Crystal & Symmetry & Theory & Room-temperature resistivity [μΩ-cm] \\
\hline
ZrTa$_2$Fe$_3$As$_2$P$_4$ & No. 82 & ML-r2SCAN & 79 \\
Y$_6$IrS$_5$ & No. 12 & ML-PBEsol & 108 \\